Estimates for ideal, clean interfaces

Q: What does ML-estimated r²SCAN+rVV10 give for I41md TaP(103) on Pbam Ca2SnO4(010) (remark: this method failed a lab check: work of separation)?
A: The work of separation is 1.52 J/m².

Task: estimate the ML-estimated r²SCAN+rVV10 result for monoclinic Ni3Sn4(001) grown on tetragonal MgGeAs2(001) (remark: this method failed a lab check: work of separation).
Answer: work of separation 1.5 J/m²

Q: What does ML-estimated r²SCAN+rVV10 give for cubic HoHg(110) grown on hexagonal Ho(10-10)?
A: The work of separation is 2.08 J/m².

Task: estimate the ML-estimated r²SCAN+rVV10 result for Pm-3m LiTl(111) on C2/c SnNb2O6(100) (remark: this method failed a lab check: work of separation).
Answer: work of separation 1.36 J/m²

Q: What does ML-estimated r²SCAN+rVV10 give for monoclinic Zn3Mo2O9(001) grown on rhombohedral TlBiTe2(0001)?
A: The work of separation is 0.42 J/m².

Q: What does ML-estimated r²SCAN+rVV10 give for Fm-3m Ni(100) on P63/mmc Ti(10-10)?
A: The work of separation is 5.62 J/m².

Task: estimate the ML-estimated r²SCAN+rVV10 result for Fm-3m HfC(100) on P4/nmm ZrSiS(001).
Answer: work of separation 0.8 J/m²

Task: estimate the ML-estimated r²SCAN+rVV10 result for hexagonal YGa2(0001) grown on tetragonal BaTiO3(110) (remark: this method failed a lab check: work of separation).
Answer: work of separation 2.05 J/m²

Task: estimate the ML-estimated r²SCAN+rVV10 result for hexagonal Be(0001) grown on orthorhombic V3B4(110).
Answer: work of separation 3.51 J/m²

Q: What does ML-estimated r²SCAN+rVV10 give for P21/c Pt5Se4(001) on P6222 NbSi2(10-10)?
A: The work of separation is 2.8 J/m².

Q: What does ML-estimated r²SCAN+rVV10 give for hexagonal Pd2Si(10-10) grown on SiC(111)B (F-43m) (remark: this method failed a lab check: work of separation)?
A: The work of separation is 3.55 J/m².

Q: What does ML-estimated r²SCAN+rVV10 give for hexagonal Zr2InN(0001) grown on tetragonal IrO2(100)?
A: The work of separation is 6.16 J/m².